Machine-learning estimates, not calculations

Formula & Functional & Remark & Interfacial work of separation [J m-2] \\
\hline
C2/m Nb6C5(021) on Pm-3m CoGa(110) & ML-predicted r²SCAN+rVV10 & - & 2.81 \\
tetragonal iron platinum (101)/cubic RbHgF$_3$(110) & ML-predicted r²SCAN+rVV10 & this method failed a lab check: work of separation & 1.41 \\
tetragonal InGaAs$_2$(001) [zincblende (100)]/tetragonal barium tungstate (001) & ML-predicted r²SCAN+rVV10 & - & 0.73 \\
fcc platinum(111)/hexagonal aluminum diboride (0001) & ML-predicted r²SCAN+rVV10 & - & 5.58 \\
P-6m2 WC(11-20) on Fm-3m Pd(100) & ML-predicted r²SCAN+rVV10 & - & 5.01 \\
cubic SnF$_3$(100)/cubic manganese(II) oxide (100) & ML-predicted r²SCAN+rVV10 & - & 0.83 \\
orthorhombic AlInN$_2$(010) [wurtzite (10-10)]/4H silicon carbide (11-20) & ML-predicted r²SCAN+rVV10 & - & 2.63 \\
calcium hexaboride-type yttrium hexaboride (111) with a barium(110) overlayer & ML-predicted r²SCAN+rVV10 & this method has passed no lab check, and failed one on pairs that react & 1.33 \\
cubic indium arsenide (110)/cubic ScPdSb(110) & ML-predicted r²SCAN+rVV10 & - & 1.78 \\
trigonal Ti$_3$O(0001)/fcc lead(100) & ML-predicted r²SCAN+rVV10 & - & 2.3 \\
tetragonal titanium aluminide (001)/perovskite yttrium scandate (001) & ML-predicted r²SCAN+rVV10 & this method failed a lab check: work of separation & 2.45 \\
I41/amd Sn(101) on Fm-3m CoSi2(111) & ML-predicted r²SCAN+rVV10 & - & 1.9 \\
hexagonal holmium(0001)/α-Ti$_3$SiC$_2$(0001) & ML-predicted r²SCAN+rVV10 & - & 3.77 \\
L12 trinickel silicide (100)/ferroelectric orthorhombic zirconia(110) & ML-predicted r²SCAN+rVV10 & this method failed a lab check: work of separation & 2.17 \\
α-GaGeTe(0001)/cubic carbon(110) & ML-predicted r²SCAN+rVV10 & - & 0.66 \\
A15 Nb$_3$Te(111)/trigonal Sb$_2$Te(0001) & ML-predicted r²SCAN+rVV10 & - & 2.44 \\
cubic MgAg(110)/CsCl-type NdZn(110) & ML-predicted r²SCAN+rVV10 & - & 1.82 \\
D022 NbGa$_3$(101)/orthorhombic potassium triselenide (110) & ML-predicted r²SCAN+rVV10 & this method failed a lab check: work of separation & 1.3 \\
orthorhombic rhodium(III) oxide (001)/chalcopyrite CaGeN$_2$(100) & ML-predicted r²SCAN+rVV10 & - & 3.81 \\
Fm-3m CeO2(110) on Pbam Ca2SnO4(101) & ML-predicted r²SCAN+rVV10 & - & 1.46 \\
cubic niobium nitride (100)/tetragonal niobium arsenide (101) & ML-predicted r²SCAN+rVV10 & - & 1.94 \\
orthorhombic cobalt digermanide (111)/hexagonal Hf$_5$Ge$_3$(10-10) & ML-predicted r²SCAN+rVV10 & - & 3.42 \\
cubic zinc gallate (100)/orthorhombic silver sulfate (011) & ML-predicted r²SCAN+rVV10 & - & 1.05 \\
hexagonal yttrium diboride (11-20)/tetragonal Y$_2$BiO$_2$(103) & ML-predicted r²SCAN+rVV10 & - & 1.69 \\
α2-Ti$_3$Al(0001)/cubic gallium arsenide (110) & ML-predicted r²SCAN+rVV10 & this method failed a lab check: work of separation & 2.41 \\
cubic PdCu$_3$(110)/α-Ta(110) & ML-predicted r²SCAN+rVV10 & - & 4.47 \\
cubic platinum diphosphide (110)/monoclinic strontium metaniobate (010) & ML-predicted r²SCAN+rVV10 & - & 0.88 \\
cubic YIr$_2$(111)/rhombohedral molybdenum disulfide (0001) & ML-predicted r²SCAN+rVV10 & this method failed a lab check: work of separation & 1.89 \\
cubic iridium(100)/tetragonal indium bismuthide (001) & ML-predicted r²SCAN+rVV10 & - & 2.98 \\
AlB2-type yttrium disilicide (10-10)/cubic rubidium hexachlorotellurate (110) & ML-predicted r²SCAN+rVV10 & this method failed a lab check: work of separation & 0.24 \\
tetragonal Hf$_3$Ge(100)/L12 NbIr$_3$(100) & ML-predicted r²SCAN+rVV10 & - & 5.45 \\
hexagonal copper(II) sulfide (0001)/hexagonal molybdenum mononitride (11-20) & ML-predicted r²SCAN+rVV10 & - & 2.4 \\